compound  symmetry  theory  result
trigonal Li4GaBr5  P3m1, no. 156  ML-r²SCAN+rVV10  mh 1.57 mₑ
NiFe3Ba2(TeO4)6  P1  ML-r²SCAN+U  mh 14.4 mₑ
Cs4SCl2  I41/amd  ML-r²SCAN+rVV10  mh 4.7 mₑ
monoclinic Ag2ZnSiTe3Se  Cm, no. 8  ML-HSE06 with spin-orbit coupling where it matters, averaged at 300 K, over all directions  ⟨mh*⟩ (HSE06) 0.43 mₑ
monoclinic CsNa2Tl2Br5  C2/m, no. 12  ML-r²SCAN+rVV10  mh 1.73 mₑ
hexagonal Be9Cd21H2Se29  P-62m, no. 189  ML-r²SCAN+rVV10  mh 1.35 mₑ
orthorhombic PrBiHf2O7  Ima2, no. 46  ML-DFT-r2SCAN  mh 3.3 mₑ
orthorhombic magnesium selenate (MgSeO4)  Pnma, no. 62  ML-DFT-r2SCAN  mh 3.6 mₑ